Estimated by a model fitted to DFT

a cubic HfRu(111)/rhombohedral YOF(01-12) stack was studied in ML-predicted r2SCAN+rVV10 (remark: this method failed a lab check: work of separation), where its W<sub>sep</sub> equals 1.57 J/m2.
Within ML-predicted r2SCAN+rVV10, a β-ThCl<sub>4</sub>(100)/monoclinic LaTaO<sub>4</sub>(001) stack is found to have a W<sub>sep</sub> of 0.29 J/m2.